Rough figures, taken from calculations and perturbed at random.

Turning to N on O's site next to interstitial H in hexagonal La2O3 (P-3m1) (remark: N_O–H_i(+5) may not be converged; the host may rearrange around N_O–H_i(+2)), the approximate PBE0 (2+/5+) level relative to the valence band maximum amounts to 2.2 eV.
With the approximate PBE0 functional, the (−/0) level relative to the valence band maximum for the Hf–F complex (Hf_Al–F_O) in alpha-Al2O3 (R-3c) works out to about 6.89 eV.
Within the approximate r²SCAN approximation, the (+/2+) level relative to the valence band maximum for the H–Sr complex (H_i–Sr_Hf) in ferroelectric orthorhombic HfO2 (remark: the host may rearrange around Sr_Hf–H_i(+2); the host may rearrange around Sr_Hf–H_i(+1)) takes the value -0.24 eV.
Within the approximate PBE0 approximation, the (−/0) level relative to the valence band maximum for the Zr–N complex (Zr_Si–N_O) in α-quartz O2Si (P3221) takes the value 3.53 eV.
The approximate r²SCAN data give the (0/+) level relative to the valence band maximum for the W–La complex (W_Hf–La_Zr) in HfO4Zr (Pc, atomically ordered alloy) as about 2.31 eV.
The short answer is that the approximate HSE06 (0/+) level relative to the valence band maximum for the Li–C complex (Li_i–C_O) in monoclinic HfO2 (P21/c) is 2.32 eV.
The approximate r²SCAN result for the (2−/0) level relative to the valence band maximum of the O–Ge complex (O_N–Ge_Al) in AlN is 5.13 eV.
Estimated (−/+) level relative to the valence band maximum for Hf on Ga's site next to interstitial O in β-Ga2O3 (C2/m) (approximate HSE06): about 2.42 eV.
Turning to the Fe–F complex (Fe_Ga–F_O) in β-Ga2O3 (C2/m), the approximate HSE06 (+/2+) level relative to the valence band maximum amounts to about 0.4 eV.
For reference, the approximate r²SCAN (−/0) level relative to the valence band maximum for the H–Si complex (H_i–Si_Al) in alpha-Al2O3 (R-3c) is about 5.7 eV.
Evaluating the (0/+) level relative to the valence band maximum for the N–Ca complex (N_O–Ca_Zr) in monoclinic O2Zr (remark: the host may rearrange around Ca_Zr–N_O(0)) with approximate r²SCAN gives 1.65 eV.
The entry for the Ca–Ca complex (Ca_Y–Ca_Y) in cubic O3Y2 records the approximate PBE0 (2−/0) level relative to the valence band maximum as 1.2 eV.
